Estimated by a model fitted to DFT

Formula & Theory & Remark & Work of interfacial separation [J m-2] \\
\hline
film of hexagonal WC(11-20) on cubic RbBr(110) & surrogate r2SCAN+rVV10 & this method failed a lab check: work of separation & 0.72 \\
Fd-3m Si(111) on Fm-3m K2PdCl6(111) & surrogate r2SCAN+rVV10 & - & 1.57 \\
film of orthorhombic NiSb$_{2}$(010) on hexagonal LiO(10-12) & surrogate r2SCAN+rVV10 & this method failed a lab check: work of separation & 0.91 \\
film of hexagonal SrPd$_{5}$(10-10) on cubic Ni(100) & surrogate r2SCAN+rVV10 & - & 3.41 \\
film of cubic TiRe(100) on orthorhombic Cu$_{3}$Ge(100) & surrogate r2SCAN+rVV10 & - & 3.76 \\
film of hexagonal AlB$_{2}$(10-12) on cubic Co(111) & surrogate r2SCAN+rVV10 & - & 3.9 \\
Fd-3m Fe3O4(100) on Pnnm CaCl2(010) & surrogate r2SCAN+rVV10 & this method failed a lab check: work of separation & 0.5 \\
film of cubic HfRu(100) on rhombohedral NiS(10-11) & surrogate r2SCAN+rVV10 & - & 4.04 \\